# Neural-network predictions

[ML-RPBE] (211)-oriented tetragonal Mn₅Pd₁₁ surface [I4/mmm, tetragonal]: hydrogen adsorption energy calculated with the RPBE functional = -0.3 eV
[ML-r2SCAN] CdGa2Se4 [I-4]: mh* = 0.9 mₑ
[ML-r2SCAN] monoclinic SrFe₂Sb₂O₈ [P2₁/c, monoclinic], interchange of one Fe atom and one Sr atom, charge: 0: energy cost of swapping two nearby atoms = 2.1 eV
[ML-r²SCAN+rVV10] (310)-oriented cubic SrTaO₃ surface [Pm-3m, cubic]: E_surf = 1.5 J/m^2
[ML-r2SCAN] rhombohedral Be₂Co₅CuRuRh [R3m, rhombohedral]: estimated VBM–CBM gap = 0.0 eV
[ML-r2SCAN] hexagonal YScCTe [P-6m2, hexagonal]: estimated VBM–CBM gap = 0.0 eV
[ML-r2SCAN] monoclinic Fr₂Tl₃F₅ [C2/m, monoclinic]: electron effective mass m* = 0.6 mₑ
[ML-r2SCAN] SrCuSi4O10 [P4/ncc], Sr and Cu on each other's sites, charge: 0: energy cost of swapping two nearby atoms = 2.9 eV
[ML-r²SCAN and r²SCAN+rVV10] Ca3Be2Si2Sn3As10 [Pm]: static dielectric constant ε0 = 18
[ML-r2SCAN] (10-14)-oriented rhombohedral Zr₂GeBi₃W₃ surface [R-3m, rhombohedral]: workfunction = 4.1 eV
[ML-r²SCAN+rVV10 with HSE06 band edges] zincblende magnesium telluride, sulfur atom occupying a tellurium lattice site, at the allowed chemical potentials that minimize its formation energy (remark: further charges may be stable): midgap formation energy = 0.5 eV
[ML-r2SCAN] (001)-oriented monoclinic Ca₄GaSn surface [C2/c, monoclinic]: workfunction = 3.0 eV
[ML-r²SCAN+rVV10 with HSE06 band edges] CuAl(001) on GeSe(001), coincidence cell 3 (remark: this method failed a lab check): n-type Schottky barrier height = 0.9 eV
[ML-HSE06] triclinic C₂₂H₂₄S₂ [P-1, triclinic]: estimated VBM–CBM gap = 3.5 eV
[ML-r2SCAN] amorphous La36Hf34Sc30 oxynitride with 32% N (remark: a learned potential made the glass): ε(0) = 24
[ML-r²SCAN+rVV10 with HSE06 band edges] Pb₂ZrTiO₆(110) [perovskite (100)] on a rhombohedral GeTe(11-20) substrate, coincidence cell 2: valence-band edge of Pb₂ZrTiO₆ above that of GeTe = -2.1 eV